Properties predicted by machine learning for real and hypothetical materials:

With ML-r2SCAN+U, we obtain for Li2MnSe2O8 in No. 14 a largest phonon frequency in the Brillouin zone of 953 cm-1.